Estimates for ideal, clean interfaces

With surrogate r²SCAN+rVV10, we obtain for an A15 Nb3Au(110)/rhombohedral Ga7Te10(01-12) junction (remark: this method failed a lab check: work of separation) a work of separation (WoS) of 2.7 J m⁻².
Calculations on Fm-3m TaC(100) on P63/mcm Zr5Si3(10-10) with surrogate r²SCAN+rVV10 yield a work of separation (WoS) of 3.24 J m⁻².